Machine-learning estimates, not calculations

P4/nmm InBi(001) on P63/m Nb3Se4(10-10) was studied in ML-r2SCAN+rVV10, where its work of separation equals 0.83 J/m².
Within ML-r2SCAN+rVV10, tetragonal dizirconium silicide (211)/rhombohedral Sb2Te2Se (0001) (remark: this method failed a lab check: work of separation) is found to have a work of separation of 1.46 J/m².
cubic LaPd3 (111)/hexagonal Nb2AlC (0001) was studied in ML-r2SCAN+rVV10, where its work of separation equals 3.83 J/m².
Within ML-r2SCAN+rVV10, cubic lutetium monosulfide (100)/orthorhombic Cu3Sn (001) is found to have a work of separation of 1.51 J/m².
Within ML-r2SCAN+rVV10, P63/mmc Sm(0001) on Fm-3m Co2FeAl(111) is found to have a work of separation of 3.77 J/m².
Within ML-r2SCAN+rVV10, P63/mmc BN(0001) on F-43m HoNiSb(110) is found to have a work of separation of 0.38 J/m².
tetragonal Cr5B3 (001)/cubic carbon (100) was studied in ML-r2SCAN+rVV10 (remark: this method failed a lab check: work of separation), where its work of separation equals 7.04 J/m².
Within ML-r2SCAN+rVV10, rhombohedral nickel titanate (0001)/hexagonal sodium arsenide (0001) is found to have a work of separation of 2.01 J/m².